# A fitted model's guesses for possibly hypothetical materials (not simulated directly)

According to ML-r2SCAN with HSE06 band edges, a platinum-on-magnesium substitution (PtMg) in magnesium monosulfide [Fm-3m] (remark: further charges may be stable) has a transition level above valence band (+1/0) of 1.2 eV.
At the ML-r2SCAN level, Pr2In3Ag6Pd2Pt5 [C2/m] shows a bulk modulus of 122 GPa.